## CoSnF4 (P21/m)
ML-r2SCAN+U and HSE06 results
optical dielectric constant: 2.90

## AsPd2SnSr (#129)
ML-r2SCAN meta-GGA results
B0: 89 GPa

## MoSSe (#164), substitutional tellurium on the molybdenum site, under the most favorable growth conditions for the defect
ML-r2SCAN+rVV10 with HSE06 band edges results
remark: further charges may be stable
defect formation energy at mid-gap: 3.99 eV

## MgTe(10-10) (P6_3mc) on SiC(100) (F-43m)
ML-r2SCAN+rVV10 with HSE06 band edges results
band offset VBM(MgTe) − VBM(SiC): 0.36 eV

## Bi2SeSn4Te (#42)
ML-r2SCAN+rVV10 results
modulus of elasticity in shear: 19.4 GPa

## Au(111) (Fm-3m) deposited on TiC(100) (Fm-3m)
ML-r2SCAN+rVV10 results
remark: this method failed a lab check
work per unit area to separate the interface into two free surfaces: 1.87 J m⁻²

## MgScInS4 (P3), at 300 K
ML-r2SCAN+rVV10 results
κ_lat without phonon-isotope scattering: 4.1 W/mK

## Ba2LiOP (#11), 300 K
ML-r2SCAN meta-GGA results
κ_lat without phonon-isotope scattering: 2.00 W/mK